# Approximate values from a learned model for known or invented materials

a-Al23.9Si9.8Mg5.5O60.9 | ML-r²SCAN+rVV10 (remark: a learned potential made the glass) | modulus of elasticity in tension 122 GPa